# Output of a DFT surrogate for real and hypothetical materials (not calculations)

ML-r2SCAN+U on a learned potential's paths gives O migration by the interstitial mechanism in SrZnO2 (space group Cmcm) (charge: -2, path: the easiest) an activation barrier for hopping of 0.84 eV. ML-r2SCAN+rVV10 on a learned potential's paths gives Te vacancy diffusion in Rh3Te4 (space group C2/m) (path: the easiest) an activation barrier for hopping of 1.60 eV. ML-HSE06 on a learned potential's paths predicts that Hf vacancy diffusion in ordered Hf0.5Zr0.5RuTe (space group P-4m2) (ion charge: 2, path: the easiest) has an activation barrier for hopping of 2.68 eV. ML-HSE06 on a learned potential's paths predicts that interstitial Sb diffusion in ScSbTe3 (space group Pnma) (ion charge: 2, path: the easiest) has an activation barrier for hopping of 0.47 eV. ML-HSE06 on a learned potential's paths predicts that Ti migration by the vacancy mechanism in RbAl9Ti2O18 (space group C2) (charge: 1, path: the easiest) has an activation barrier for hopping of 2.27 eV. ML-r2SCAN on a learned potential's paths predicts that interstitial Ge diffusion in GaGe (space group Pnma) (path: the easiest) has an activation barrier for hopping of 0.27 eV. ML-r2SCAN on a learned potential's paths gives Y vacancy diffusion in YSbTe4 (space group P2/c) (ion charge: 3, path: the easiest) an activation barrier for hopping of 1.31 eV. ML-r2SCAN on a learned potential's paths gives H migration by the vacancy mechanism in BaAlPbH (space group P3m1) (path: the easiest) an activation barrier for hopping of 1.07 eV. ML-r2SCAN on a learned potential's paths predicts that Sr vacancy diffusion in Sr2Ga3Si (space group Fmmm) (path: the easiest) has an activation barrier for hopping of 1.54 eV. ML-r2SCAN on a learned potential's paths predicts that Ca vacancy diffusion in CaHfBN (space group P4/nmm) (path: the easiest) has an activation barrier for hopping of 1.00 eV. ML-r2SCAN on a learned potential's paths predicts that Sr vacancy diffusion in ordered Ba0.5Sr0.5SO4 (space group P2_1/m) (ion charge: 3, path: the easiest) has an activation barrier for hopping of 2.10 eV. ML-r2SCAN on a learned potential's paths gives Mn vacancy diffusion in Tc3MnC (space group Pm-3m) (path: the easiest) an activation barrier for hopping of 2.18 eV. ML-HSE06 on a learned potential's paths gives Sr migration by the interstitial mechanism in SrSiO3 (space group P-62m) (charge: 2, path: the easiest) an activation barrier for hopping of 1.08 eV. ML-r2SCAN on a learned potential's paths gives interstitial La diffusion in LaPd (space group Pm-3m) (path: the easiest) an activation barrier for hopping of 0.32 eV. ML-r2SCAN on a learned potential's paths predicts that Na vacancy diffusion in Na2Fe2OSe2 (space group I4/mmm) (ion charge: 2, path: the easiest) has an activation barrier for hopping of 0.52 eV. ML-HSE06 on a learned potential's paths predicts that S vacancy diffusion in diphosphorus pentasulfide (space group C2/c) (ion charge: -2, path: the easiest) has an activation barrier for hopping of 0.81 eV. ML-HSE06 on a learned potential's paths predicts that S vacancy diffusion in YSb3S6 (space group R-3m) (ion charge: -2, path: the easiest) has an activation barrier for hopping of 0.84 eV. ML-HSE06 on a learned potential's paths gives interstitial S diffusion in BaCu2S2 (space group P-3m1) (path: the easiest) an activation barrier for hopping of 0.60 eV. ML-r2SCAN+rVV10 on a learned potential's paths predicts that O migration by the interstitial mechanism in Sb2O3 (space group C2/m) (path: the easiest) has an activation barrier for hopping of 0.68 eV. ML-r2SCAN on a learned potential's paths predicts that N vacancy diffusion in TiWN3 (space group P2/m) (path: the easiest) has an activation barrier for hopping of 1.94 eV. ML-r2SCAN on a learned potential's paths predicts that interstitial In diffusion in LaZn3In (space group C2/m) (path: the easiest) has an activation barrier for hopping of 0.26 eV. ML-HSE06 on a learned potential's paths gives Ni vacancy diffusion in BiNi2O2(PO4) (space group Pnma) (ion charge: 2, path: the easiest) an activation barrier for hopping of 1.72 eV. ML-r2SCAN on a learned potential's paths predicts that interstitial Ca diffusion in Ca5TaN5 (space group Pbcm) (ion charge: 2, path: the easiest) has an activation barrier for hopping of 0.44 eV. ML-r2SCAN on a learned potential's paths gives Ag vacancy diffusion in silver indium diselenide (space group I-42d) (ion charge: 1, path: the easiest) an activation barrier for hopping of 0.58 eV.